# Estimates from a network trained on simulations for possibly hypothetical materials

With ML-r²SCAN+rVV10 with HSE06 band edges, we obtain for Pnma NiSi(001) on Cmcm DyCl3(001) (remark: this method failed a lab check; 4f levels left out) an electron Schottky barrier of 0.6 eV.

Calculations on CrF6Sc (R-3) with ML-r²SCAN+U and HSE06 yield a high-frequency relative permittivity of 2.3.

With ML-r2SCAN, we obtain for FrO6TaTe (Imma) a shear elastic modulus of 99 GPa.

With ML-r²SCAN+rVV10, we obtain for BiCl4I (C2/c) an average electron effective mass of 2.2 m_0.

With ML-r2SCAN, we obtain for AgAu2Ti2 (I4/mmm) an estimated band-gap energy of 0.0 eV.

Calculations on AsAu2PZr (P21/m) with ML-r2SCAN yield a formation energy of -0.5 eV per atom.

With ML-r²SCAN+rVV10, we obtain for Ge16In2Y (R-3m) a shear elastic modulus of 43 GPa.

With ML-r²SCAN+rVV10, we obtain for C10H20ClNO3 (Cc) an estimated band-gap energy of 5.6 eV.

With ML-r2SCAN, we obtain for Co5IrPd5Ru (Amm2) a shear elastic modulus of 77 GPa.

With ML-r²SCAN+rVV10, we obtain for La4N2PtTe2 (C2/m) an estimated band-gap energy of 0.9 eV.

Calculations on the yttrium–arsenic anti-site defect pair in As2ErPt2Y2 (P21/m) (charge: 0) with ML-r2SCAN yield an E_f (close antisite pair) of 4.1 eV.

Calculations on amorphous Si65Y19Al16 oxynitride with 20% N with ML-r2SCAN (remark: a learned potential made the glass) yield an estimated band gap including tail states of 3.8 eV.

Calculations on Au7Pd4Sb (P-3m1) with ML-r2SCAN yield a formation energy of -0.1 eV per atom.

Calculations on tantalum dioxyfluoride (Ima2) with ML-r2SCAN yield a formation energy of -3.2 eV per atom.

With ML-r2SCAN, we obtain for CuPd7Sc12Te4 (P-62m) a shear elastic modulus of 33 GPa.

Calculations on C4H16Be5NO11 (P1) with ML-r²SCAN+rVV10 yield an estimated band-gap energy of 5.1 eV.

Calculations on the orthorhombic Sr2Nb2O7(010)/cubic Rb2SnCl6(111) heterointerface, fit 2 with ML-r²SCAN+rVV10 with HSE06 band edges yield a valence band offset (film relative to the substrate) of 0.8 eV.

With ML-HSE06, we obtain for cobalt phosphoselenide (Pbca) a high-frequency relative permittivity of 16.

With ML-r²SCAN with HSE06's shift, we obtain for a-SiMgON (23.3 at.% Si, 18.3 at.% Mg, 45.6 at.% O and 12.9 at.% N) (remark: a learned potential made the glass; this method failed a lab check) an estimated Tauc band gap of 5.3 eV.

Calculations on CrDy3PbS7 (P1) with ML-HSE06 yield a high-frequency relative permittivity of 7.6.

With ML-HSE06, we obtain for F7Lu2Na (R-3m) a high-frequency relative permittivity of 2.1.

Calculations on HfNi2Se3 (P21/m) with ML-r²SCAN+rVV10 yield a formation energy of -0.8 eV per atom.

With an ML model of a dielectric-dependent hybrid+SOC, we obtain for the SrSnO3–Sr0.5Ca0.5ZrO3 heterointerface on Ca0.5Pb0.5HfO3(001) (remark: this method failed a lab check) a valence band offset (first layer relative to the second layer) of -0.1 eV.

Calculations on amorphous Si84La9Al7 oxide with ML-r2SCAN (remark: a learned potential made the glass) yield a DC dielectric constant of 5.3.